Estimated by a model fitted to DFT

[estimated r2SCAN+rVV10] Cu3TaS4(110) with a BeTe(110) overlayer: work of separation = 0.74 J/m²
[estimated r2SCAN+rVV10] Ru4Si3(001) with a ThNi2(0001) overlayer: work of separation = 4.13 J/m²
[estimated r2SCAN+rVV10] Hf(10-11) with a tetragonal YSi2(001) overlayer: work of separation = 3.77 J/m²
[estimated r2SCAN+rVV10] P42/mnm RuO2(110) on Fm-3m Li2Se(110) (remark: this method failed a lab check: work of separation): work of separation = 1.13 J/m²
[estimated r2SCAN+rVV10] P213 RuSi(110) on Fm-3m CdF2(110): work of separation = 1.33 J/m²
[estimated r2SCAN+rVV10] Ni3Ge(111) with a Sb(0001) overlayer: work of separation = 1.51 J/m²
[estimated r2SCAN+rVV10] NiSb(10-10) with a Sn(110) overlayer: work of separation = 1.44 J/m²
[estimated r2SCAN+rVV10] InAs(100) with an AlSb(110) overlayer: work of separation = 0.89 J/m²
[estimated r2SCAN+rVV10] Pr2O2Se(01-11) with a BaPd(111) overlayer (remark: this method failed a lab check: work of separation): work of separation = 0.82 J/m²
[estimated r2SCAN+rVV10] Ti2C(111) with a FePt(001) overlayer: work of separation = 4.99 J/m²
[estimated r2SCAN+rVV10] Fm-3m Co(110) on Pnma IrSi(011): work of separation = 3.79 J/m²
[estimated r2SCAN+rVV10] YF3(010) with a ZrTe3(10-1) overlayer (remark: this method failed a lab check: work of separation): work of separation = 0.33 J/m²
[estimated r2SCAN+rVV10] Sr2PdO3(001) with a Pt(100) overlayer (remark: this method failed a lab check: work of separation): work of separation = 1.24 J/m²
[estimated r2SCAN+rVV10] SnO2(100) with a SrSn(010) overlayer (remark: this method failed a lab check: work of separation): work of separation = 1.43 J/m²
[estimated r2SCAN+rVV10] hexagonal Co(0001) with a HoMg(100) overlayer: work of separation = 3.26 J/m²
[estimated r2SCAN+rVV10] t-HfO2(001) with a TaB(010) overlayer (remark: this method failed a lab check: work of separation): work of separation = 2.94 J/m²
[estimated r2SCAN+rVV10] NiTiO3(0001) with a RbLaS2(0001) overlayer: work of separation = 0.77 J/m²
[estimated r2SCAN+rVV10] NaBr(100) with a CuInSe2(110) overlayer: work of separation = 0.21 J/m²
[estimated r2SCAN+rVV10] NiSb(0001) with a PdHg(101) overlayer: work of separation = 2.53 J/m²
[estimated r2SCAN+rVV10] P-62m TaN(10-10) on Fm-3m NiO(100) (remark: this method failed a lab check: work of separation): work of separation = 1.75 J/m²
[estimated r2SCAN+rVV10] P63/mmc Er(10-10) on P63/mmc Ho(10-11): work of separation = 2.29 J/m²
[estimated r2SCAN+rVV10] AcH2(111) with a Sb2Te(0001) overlayer: work of separation = 1.32 J/m²
[estimated r2SCAN+rVV10] P63/mmc Sr(0001) on Pm-3m Ba3SnO(111): work of separation = 1.1 J/m²
[estimated r2SCAN+rVV10] NbSe2(0001) with a ZrPtGe(101) overlayer: work of separation = 1.48 J/m²